Calculated results with some random noise added

compound & space group & system & functional & remark & result \\
\hline
diamond cubic silicon & Fd-3m & Ni–Ge defect pair (Ni(i)–Ge(Si)) & approximate HSE06 hybrid DFT & Ge_Si–Ni_i(0) is lower with its parts further apart & pair binding energy for (Ge(Si)-Ni(i))⁰ from Ge(Si)⁰ + Ni(i)⁰ (> 0 is attractive) 0.13 eV \\
BN & F-43m & C on B's site next to Si on B's site & approximate HSE06 hybrid DFT & - & pair binding energy for (C(B)-Si(B))²⁺ from C(B)⁺ + Si(B)⁺ (> 0 is attractive) -0.64 eV \\
anatase TiO2 & I41/amd & N on O's site next to N on O's site & approximate HSE06 hybrid DFT & N_O–N_O(+6) may not be converged; a level of N_O–N_O may be missing & pair binding energy for (N(O)-N(O))⁶⁺ from N(O)²⁺ + N(O)⁴⁺ (> 0 is attractive) 3.05 eV \\
cubic diamond (carbon) & - & Ge–Be defect pair (Ge(C)–Be(C)) & approximate HSE06 hybrid DFT & - & pair binding energy for neutral pair from neutral constituents (> 0 is attractive) 3.54 eV \\
rutile tin dioxide & - & H–Ta defect pair (H(i)–Ta(Sn)) & approximate HSE06 hybrid DFT & - & pair binding energy for EF = Ev + Eg/2 (> 0 is attractive) -0.44 eV \\
monoclinic hafnium oxide & - & Sn–Sc defect pair (Sn(Hf)–Sc(Hf)) & approximate HSE06 hybrid DFT & - & pair binding energy for neutral pair from neutral constituents (> 0 is attractive) -0.31 eV \\
germanium-I & - & In–As defect pair (In(Ge)–As(Ge)) & approximate HSE06 hybrid DFT & - & pair binding energy for neutral pair from neutral constituents (> 0 is attractive) 1.61 eV \\
wurtzite gallium nitride & P6_3mc & P–Ca defect pair (P(N)–Ca(Ga)) & approximate HSE06 hybrid DFT & Ca_Ga–P_N can rearrange into a lower defect & pair binding energy for (Ca(Ga)-P(N))⁺ from Ca(Ga)⁰ + P(N)⁺ (> 0 is attractive) 1.54 eV \\
α-quartz silica & - & P–Mg defect pair (P(Si)–Mg(Si)) & approximate HSE06 hybrid DFT & the host may rearrange around Mg_Si(0) & pair binding energy for neutral pair from neutral constituents (> 0 is attractive) 6.43 eV \\
IGZO & P2/m & F–Mg defect pair (F(i)–Mg(Zn)), long-range-ordered alloy & approximate HSE06 hybrid DFT & Mg_Zn–F_i(+1) can rearrange into a lower defect; Mg_Zn–F_i can rearrange into a lower defect; the host may rearrange around Mg_Zn–F_i(+1); F_i(+1) can rearrange into a lower defect; F_i can rearrange into a lower defect & pair binding energy for (Mg(Zn)-F(i))⁺ from Mg(Zn)⁰ + F(i)⁺ (> 0 is attractive) -0.02 eV \\
HfZrO4 & Pc & Al on Hf's site next to W on Hf's site, an ordered alloy & approximate HSE06 hybrid DFT & some electrons of Al_Hf–W_Hf(-4) may be the host's own; Al_Hf–W_Hf(-4) may not be converged; some electrons of W_Hf(-3) may be the host's own & pair binding energy for (Al(Hf)-W(Hf))⁴⁻ from Al(Hf)⁻ + W(Hf)³⁻ (> 0 is attractive) 0 eV \\
4H-silicon carbide & P6_3mc & H–Mg defect pair (H(i)–Mg(Si)) & approximate HSE06 hybrid DFT & - & pair binding energy for EF = Ev + Eg/2 (> 0 is attractive) 2.25 eV \\
A-lanthanum oxide & - & vacancy–Ge defect pair (V(La)–Ge(La)) & approximate HSE06 hybrid DFT & Ge_La–v_La can rearrange into a lower defect & pair binding energy for (Ge(La)-V(La))²⁻ from Ge(La)⁺ + V(La)³⁻ (> 0 is attractive) 0.83 eV \\
monoclinic ZrO2 & P21/c & Ga on Zr's site next to a vacancy of O & approximate HSE06 hybrid DFT & - & pair binding energy for neutral pair from neutral constituents (> 0 is attractive) 3.15 eV \\
bixbyite indium oxide & Ia-3 & Ti–N defect pair (Ti(In)–N(O)) & approximate HSE06 hybrid DFT & - & pair binding energy for (N(O)-Ti(In))²⁺ from N(O)⁺ + Ti(In)⁺ (> 0 is attractive) 1.22 eV \\
w-aluminum nitride & - & vacancy–Y defect pair (V(Al)–Y(Al)) & approximate HSE06 hybrid DFT & Y_Al–v_Al can rearrange into a lower defect; v_Al can rearrange into a lower defect & pair binding energy for (Y(Al)-V(Al))³⁻ from Y(Al)⁰ + V(Al)³⁻ (> 0 is attractive) 0.44 eV \\